Estimated by a model fitted to DFT

Within ML-estimated r2SCAN+rVV10, orthorhombic TiSi(210) with an orthorhombic ScGe(001) overlayer is found to have a work of interfacial separation of 2.04 J m-2.
Within ML-estimated r2SCAN+rVV10, rhombohedral KPrS₂(101̄4) with a tetragonal TaO₂(101) overlayer (remark: this method failed a lab check: work of separation) is found to have a work of interfacial separation of 0.64 J m-2.
Within ML-estimated r2SCAN+rVV10, body-centered tetragonal In(110) with a B2 HoMg(100) overlayer is found to have a work of interfacial separation of 2.31 J m-2.
trigonal SrZn₂P₂(0001) with an α-MoGe₂(101) overlayer was studied in ML-estimated r2SCAN+rVV10 (remark: this method failed a lab check: work of separation), where its work of interfacial separation equals 1.5 J m-2.
Pnma SrNbO3(010) on Pm-3m KMgH3(100) was studied in ML-estimated r2SCAN+rVV10 (remark: this method failed a lab check: work of separation), where its work of interfacial separation equals 1.09 J m-2.
Within ML-estimated r2SCAN+rVV10, cubic RbAu(110) with a hexagonal WC(101̄1) overlayer (remark: this method failed a lab check: work of separation) is found to have a work of interfacial separation of 1.35 J m-2.
Within ML-estimated r2SCAN+rVV10, Ca(111) on a Li₂O(111) substrate (remark: this method failed a lab check: a work of adhesion's change between two substrates) is found to have a work of separation (WoS) of 0.36 J m-2.
Within ML-estimated r2SCAN+rVV10, CoAl(110) on a V-terminated SrVO₃(001) substrate (remark: this method has passed no lab check, and failed one on pairs that react) is found to have a work of separation (WoS) of 1.64 J m-2.
Within ML-estimated r2SCAN+rVV10, Pnma Cr3C2(001) on R-3 MgPdF6(01-12) (remark: this method failed a lab check: work of separation) is found to have a work of interfacial separation of 4.42 J m-2.
Within ML-estimated r2SCAN+rVV10, rhombohedral CrBr₃(0001) with a hexagonal ZnO(0001)A overlayer is found to have a work of interfacial separation of 0.43 J m-2.
Within ML-estimated r2SCAN+rVV10, rhombohedral RbErS₂(101̄1) with a C15 ZrW₂(110) overlayer (remark: this method failed a lab check: work of separation) is found to have a work of interfacial separation of 1.53 J m-2.
Within ML-estimated r2SCAN+rVV10, Ir(001) on YVO4(110) (zircon structure) (remark: this method failed a lab check: a work of adhesion's change between two substrates) is found to have a work of separation (WoS) of 1.31 J m-2.
Within ML-estimated r2SCAN+rVV10, Pbcn W2C(010) on Fm-3m VH2(110) is found to have a work of interfacial separation of 4.17 J m-2.
Within ML-estimated r2SCAN+rVV10, pyrite-type PtAs₂(100) with an orthorhombic PtGeSe(100) overlayer is found to have a work of interfacial separation of 2.14 J m-2.
antifluorite Na₂Te(111) with a CsCl-type HoHg(100) overlayer was studied in ML-estimated r2SCAN+rVV10 (remark: this method failed a lab check: work of separation), where its work of interfacial separation equals 0.79 J m-2.
Within ML-estimated r2SCAN+rVV10, P-6m2 WN(0001) on I41md TaP(101) is found to have a work of interfacial separation of 5.05 J m-2.
hexagonal Zr₅Si₃(0001) with a cubic Ir(100) overlayer was studied in ML-estimated r2SCAN+rVV10, where its work of interfacial separation equals 5.31 J m-2.
Within ML-estimated r2SCAN+rVV10, P21/c Ca3WO6(010) on Fd-3m Ge(110) is found to have a work of interfacial separation of 1.31 J m-2.
Within ML-estimated r2SCAN+rVV10, cubic HfO₂(110) with a γ′-Cu₃Al(100) overlayer (remark: this method failed a lab check: work of separation) is found to have a work of interfacial separation of 1.37 J m-2.
rhombohedral CaPtF₆(011̄2) with a cubic YZn(110) overlayer was studied in ML-estimated r2SCAN+rVV10 (remark: this method failed a lab check: work of separation), where its work of interfacial separation equals 4.64 J m-2.
Within ML-estimated r2SCAN+rVV10, rhombohedral La₄Ti₃O₁₂(011̄2) with a L12 NbRh₃(111) overlayer (remark: this method failed a lab check: work of separation) is found to have a work of interfacial separation of 1.96 J m-2.
cubic SrO(100) with a cubic Rb₂Se(110) overlayer was studied in ML-estimated r2SCAN+rVV10, where its work of interfacial separation equals 0.32 J m-2.
Within ML-estimated r2SCAN+rVV10, orthorhombic ScGe₂(010) with an orthorhombic Cu₂GeTe₃(010) overlayer is found to have a work of interfacial separation of 1.18 J m-2.
Within ML-estimated r2SCAN+rVV10, trigonal MgCl₂(0001) with an orthorhombic BaAg₂(011) overlayer (remark: this method failed a lab check: work of separation) is found to have a work of interfacial separation of 0.37 J m-2.
I4/mcm BaTe2(112) on I4/mmm Ca4Sb2O(001) was studied in ML-estimated r2SCAN+rVV10, where its work of interfacial separation equals 0.47 J m-2.
Within ML-estimated r2SCAN+rVV10, rock-salt MgO(100) with a tetragonal CrO₂(100) overlayer (remark: this method failed a lab check: work of separation) is found to have a work of interfacial separation of 1.16 J m-2.
La(001) on La2SiO5(−101) (X1 oxyorthosilicate structure) was studied in ML-estimated r2SCAN+rVV10 (remark: this method failed a lab check: a work of adhesion's change between two substrates), where its work of separation (WoS) equals 1.08 J m-2.
Within ML-estimated r2SCAN+rVV10, P63/mmc Ru(0001) on Cmcm ZrTe5(010) is found to have a work of interfacial separation of 1.37 J m-2.
trigonal Ta₂C(0001) with a cubic TbHg(100) overlayer was studied in ML-estimated r2SCAN+rVV10, where its work of interfacial separation equals 3.27 J m-2.
Pnma Nb2C(201) on Cmcm CsCuO(110) was studied in ML-estimated r2SCAN+rVV10 (remark: this method failed a lab check: work of separation), where its work of interfacial separation equals 1.38 J m-2.
Within ML-estimated r2SCAN+rVV10, Pnma Fe3C(010) on Pm-3m ScPt(110) is found to have a work of interfacial separation of 3.35 J m-2.
tetragonal LiOH(001) with a monoclinic ScTaO₄(110) overlayer was studied in ML-estimated r2SCAN+rVV10, where its work of interfacial separation equals 0.55 J m-2.